crystal, space group, method, predicted band gap E_g [eV]
monoclinic LiCuBeSiTe4, "P2, #3", ML-HSE06+D3, 1.67
monoclinic Sc3In3O2F14, "C2/m, #12", ML-GW (G0W0@r2SCAN), 6.82
CaCr2Se2F4, I4/mmm, ML-DFT-HSE06, 0.99
tetragonal SrNiGe2Si, "I4mm, #107", ML-DFT-HSE06, 0.00